Estimates for ideal, clean interfaces

According to surrogate r2SCAN+rVV10, cubic HfMo₂(111) deposited on cubic silicon(100) (remark: this method failed a lab check: work of separation) has a work of separation of 4.42 J/m².
According to surrogate r2SCAN+rVV10, monoclinic lanthanum disilicate (011) deposited on cubic rubidium sulfide (110) has a work of separation of 1 J/m².
According to surrogate r2SCAN+rVV10, cubic indium phosphide (100) deposited on tetragonal calcium hydride iodide (001) has a work of separation of 0.3 J/m².
According to surrogate r2SCAN+rVV10, tantalum nitride (101̄0) [P6̄m2] deposited on orthorhombic zinc orthostannate (001) [spinel (100)] (remark: this method failed a lab check: work of separation) has a work of separation of 1.8 J/m².
According to surrogate r2SCAN+rVV10, Fd-3m LuRh2(110) on Fm-3m Ir(111) has a work of separation of 4.49 J/m².
At the surrogate r2SCAN+rVV10 level, tetragonal Zr₂Ni(211) deposited on hexagonal Ti₂GaN(0001) shows a work of separation of 4.09 J/m².
At the surrogate r2SCAN+rVV10 level, a copper(001)/calcium tungstate (001) (scheelite type) stack (remark: this method failed a lab check: a work of adhesion's change between two substrates) shows a work of separation of 0.63 J/m².
According to surrogate r2SCAN+rVV10, Fd-3m Fe3O4(110) on Fm-3m LiH(100) (remark: this method failed a lab check: work of separation) has a work of separation of 1.42 J/m².
At the surrogate r2SCAN+rVV10 level, cubic strontium fluoride (111) deposited on rhombohedral zinc hexafluorostannate (011̄2) shows a work of separation of 0.49 J/m².
According to surrogate r2SCAN+rVV10, hexagonal chromium aluminum carbide (0001) deposited on cubic iron(100) has a work of separation of 5.14 J/m².
At the surrogate r2SCAN+rVV10 level, monoclinic Nb₂Se(001) deposited on cubic molybdenum(100) shows a work of separation of 2.73 J/m².
At the surrogate r2SCAN+rVV10 level, hexagonal nickel antimonide (0001) deposited on tetragonal scandium vanadate (100) (remark: this method failed a lab check: work of separation) shows a work of separation of 1.39 J/m².
At the surrogate r2SCAN+rVV10 level, Fm-3m Pb(100) on R-3m Sr2NBr(10-14) (remark: this method failed a lab check: work of separation) shows a work of separation of 0.68 J/m².
According to surrogate r2SCAN+rVV10, orthorhombic potassium aurate (010) deposited on cubic Mg₃NF₃(100) has a work of separation of 0.38 J/m².
At the surrogate r2SCAN+rVV10 level, tetragonal titanium trialuminide (001) deposited on tetragonal platinum manganese (110) shows a work of separation of 4.57 J/m².
At the surrogate r2SCAN+rVV10 level, P-6m2 LiPd(0001) on Im-3m W(110) shows a work of separation of 3.99 J/m².